Estimates, from a fitted model

Columns: ML-estimated energy gap [eV]; ML-estimated volume per atom [Å³]; ML-estimated melting temperature T_m [K]; ML-estimated enthalpy of formation [eV/atom]
Cu0.96Zn0.04Br = 2.95, 23, 760, -0.55
Cd4 K1 La5 S12 = 2.65, 24, 1474, -1.8
K2 Mn1 Se4 Si1 = 2.53, 28, 1059, -1.1
Pb1 S9 Sn3 Sr2 = 1.69, 24, 1125, -1.0
Ge1 Hg1 S4 Sr1 = 3.01, 25, 1172, -1.0
Cl3 H6 In1 O2 S1 = 4.34, 15.2, 473, -1.0
As1 O1 P1 Zn4 = 1.26, 16.6, 1318, -0.66
Ce1 In1 O3 = 2.69, 14.0, 2195, -2.9
Li2 Rb2 S4 Ti1 = 3.01, 26, 1120, -1.5
Sn0.6Co0.4O2 = 1.66, 10.9, 1584, -1.6
BaCo0.15Hg0.85Se2 = 1.49, 30, 1180, -1.3
Cs2 Cu1 F6 Rb1 = 3.03, 19.1, 918, -2.6
Mn0.005Zn4GeTe0.36S5.64 = 2.84, 21, 1385, -0.8
Ag1 Ba1 S3 Tm1 = 2.55, 24, 1588, -1.9
Bi1 O1 Rb1 S1 (R-3m) = 1.72, 25, 1022, -1.1
In0.8Y0.2N (P63mc) = 1.57, 15.5, 1815, -0.43
Cd0.2Ga0.67Sb0.8Te0.33 = 0.70, 30, 910, -0.25
Na3ZnF5 = 7.93, 12.6, 1002, -2.9
Pb0.98Sr0.02S = 0.45, 26, 1372, -0.54
Ga0.9Cd0.1Sb0.9Te0.1 = 0.73, 29, 922, -0.23
Ca0.9Sr0.1Zn2Sb2 = 0.26, 26, 1213, -0.54
Al32 Ir6 S21 = 1.83, 17.9, 1617, -0.9
Cl1 S4 Sc2 Y1 = 2.34, 22, 1692, -2.3
O9Se2W = 3.72, 14.3, 603, -1.1